Calculated results with some random noise added

Compound  Space group  System  Method  Remark  Result
3C-SiC  -  boron-boron pair (B_Si–B_C)  approximate HSE06  -  binding energy (positive if they attract) (B_C(0) + B_Si(-1) → B_C–B_Si(-1)) 0.65 eV
baddeleyite-type HfO2  -  interstitial nitrogen atom (N_i)  approximate HSE06  N_i can rearrange into a lower defect  transition level above valence band (+2/+1) 2.09 eV
ZrO2  P21/c  interstitial copper (Cu_i) diffusion, monoclinic, q = +1  approximate r2SCAN  -  migration barrier (within the (1 0 0) plane) 2.23 eV
Al2O3  R-3c  Mn migration by the interstitial mechanism, corundum, charge +1  approximate r2SCAN  At the highest saddle the closed shell isn't the lowest electronic state; If the spin changes on the way, to 4 unpaired electrons, the barrier in r2SCAN could be as low as 2.69 eV; If the spin changes on the way, to 4 unpaired electrons, the barrier in HSE06 could be as low as 2.47 eV; If the spin changes on the way, to 2 unpaired electrons, the barrier in r2SCAN in the smaller cell could be as low as 3.43 eV  migration barrier (within the (0 0 1) plane) 4.41 eV
HfZrO4  Pc  Al on Zr's site next to Ga on Hf's site, an ordered alloy  approximate HSE06  -  binding energy (positive if they attract) (Al_Zr(-1) + Ga_Hf(-1) → Al_Zr–Ga_Hf(-2)) 0.41 eV
MgO  Fm-3m  interstitial sulfur (S_i) diffusion, rock-salt, q = 0  approximate HSE06  -  migration barrier (in all three dimensions) 1.68 eV
InGaZnO4  P2/m  vacancy-aluminum pair (V_O–Al_Zn), alloy in an ordered configuration  approximate HSE06  -  binding energy (positive if they attract) (Fermi level at the conduction band's bottom) -0.25 eV
wurtzite GaN  P63mc  C on Ga's site next to C on N's site  approximate HSE06  -  transition level above valence band (+1/0) 0.64 eV
beta-Ga2O3  -  gallium-carbon pair (Ga_i–C_O)  approximate HSE06  C_O–Ga_i(+7) may not be converged  binding energy (positive if they attract) (C_O(+4) + Ga_i(+3) → C_O–Ga_i(+7)) -2.63 eV
2H-MoS2  P63/mmc  Cl on S's site next to a vacancy of S  approximate HSE06  Cl_S–v_S(+1) has its parts in two layers  binding energy (positive if they attract) (Cl_S(+1) + v_S(0) → Cl_S–v_S(+1)) -0.11 eV
HfSiO4  I41/amd  silicon-fluorine pair (Si_Hf–F_O)  approximate HSE06  -  transition level above valence band (+2/+1) 0.28 eV
Si-I  -  platinum-nitrogen pair (Pt_Si–N_Si)  approximate HSE06  -  binding energy (positive if they attract) (Fermi level at the valence band's top) 0.49 eV
2H-WS2  -  rhenium-nitrogen pair (Re_W–N_S)  approximate HSE06  the donor level of Re_W is probably too deep  binding energy (positive if they attract) (between neutral defects) 0.86 eV
α-Ge  -  silicon-aluminum pair (Si_Ge–Al_Ge)  approximate HSE06  -  binding energy (positive if they attract) (between neutral defects) 0.05 eV